| compound | theory | remark | energy of formation per atom [eV atom⁻¹] |
|---|---|---|---|
| amorphous Ge23Si13Ga14Se40Te10 | ML-r2SCAN+D3 | a learned potential made the glass | -0.22 |
| amorphous Si-Mg-La-O-N (cation ratio Si:Mg:La = 69:24:7, N/(N+O) = 0.09) | ML-r2SCAN | a learned potential made the glass | -2.78 |
| amorphous Y$_{0.47}$Al$_{0.42}$Ti$_{0.07}$Si$_{0.04}$O$_{x}$ | ML-r2SCAN | a learned potential made the glass | -3.43 |
| amorphous Ta50As45Y5 oxide | ML-r2SCAN | a learned potential made the glass | -2.53 |
| amorphous La-Si-O-N (cation ratio La:Si = 70:30, N/(N+O) = 0.24) | ML-r2SCAN | a learned potential made the glass | -2.93 |
| amorphous Ge–As–Se–S (2 at.% Ge, 58 at.% As, 33 at.% Se and 7 at.% S) | ML-r2SCAN+D3 | a learned potential made the glass | 0.02 |
| amorphous La$_{0.44}$Si$_{0.3}$Ta$_{0.26}$O$_{x}$ | ML-r2SCAN | a learned potential made the glass | -3.32 |
| amorphous germanium-arsenic-tellurium (10 at.% Ge, 10 at.% As and 80 at.% Te) | ML-r2SCAN+D3 | a learned potential made the glass | 0.11 |
| amorphous Sb44Y31Sr25 oxide | ML-r2SCAN | a learned potential made the glass | -2.71 |
| amorphous Ga–As–S (13 at.% Ga, 18 at.% As and 69 at.% S) | ML-r2SCAN+D3 | a learned potential made the glass | -0.19 |
| amorphous Ge26Ga18Se37S19 | ML-r2SCAN+D3 | a learned potential made the glass | -0.36 |
| amorphous Ge–As–Sb–Te (6 at.% Ge, 6 at.% As, 6 at.% Sb and 82 at.% Te) | ML-r2SCAN+D3 | a learned potential made the glass | 0.09 |
| amorphous antimony-selenium (30 at.% Sb and 70 at.% Se) | ML-r2SCAN+D3 | a learned potential made the glass | -0.10 |
| amorphous Al$_{0.46}$Ta$_{0.43}$Ge$_{0.11}$O$_{x}$ | ML-r2SCAN | a learned potential made the glass | -2.92 |
| amorphous Ge20Sb4Te76 | ML-r2SCAN+D3 | a learned potential made the glass | 0.07 |
| amorphous Te54La46 oxide | ML-r2SCAN | a learned potential made the glass | -2.32 |